Estimated by a model fitted to DFT

We ran ML-HSE06 on the sulfur–silver complex (SO–AgLa) in hexagonal La2O3 in No. 164 (remark: shallow levels aren't counted) and found that its trap level Et − Ev (0/2−) is 2.37 eV.

We ran ML-predicted HSE06 on the nitrogen–tin complex (N_{i}–Sn_{Al}) in alpha-Al2O3 in No. 167 (remark: shallow levels aren't counted) and found that its trap level Et − Ev (+/0) is 2.91 eV.